Estimates, from a fitted model

ML-estimated band gap [eV]:
Ca3As2S4O16, 5.31
Ga1.95Sc0.05O3, 5.05
Ag0.4H0.6FeC2O6, 2.36
Bi2SeBr2O11, 3.79
Ga1.94Ti0.06O3, 4.87
LaNaK2Cl6, 6.47
SmCsTe2, 2.24
NaScMo2O6, 1.12
K0.53Rb0.47SnI3, 1.71
Rb2Sb4HgS8, 1.99
Cd0.99Zn0.01Te, 1.50
Ga0.9In0.1AsS4, 2.73
Sr1.5Ba0.5TiO4, 3.98
TaHfN3, 1.70
P0.1C0.9O2, 5.22
Sr3Ta2NiO9, 3.94
Nb2K3AsS11 (Cc, no. 9), 2.05
KBa4AuC3.9N0.1O4, 2.65
CoI1.88Cl0.12O6, 3.64
SrAsClO2, 4.08
Mg2As2Se5, 1.73
Cu3TaS3.8Se0.2, 2.75
Sr0.46Zn0.54O, 3.96
AgZnP0.6Sb0.4, 0.57
Li0.07Cd0.8Ga0.93Ge1.2N3, 2.67
Ca2Sn0.9Si0.1, 0.85
Li2GeHgO4, 3.22
Ga2Li2GeSe6, 2.61
Sb2S1.3Se1.7, 1.32
Eu2Zr2Se7, 0.85
KBaAs0.15P0.85Se4, 2.54
MoS0.3Se1.7, 1.61